compound, theory, conduction offset (film less substrate) [eV]
TiO2 (110) [P4_2/mnm]/Mg2SiO4 (100), ML-r2SCAN+rVV10 with HSE06 band edges, -3.2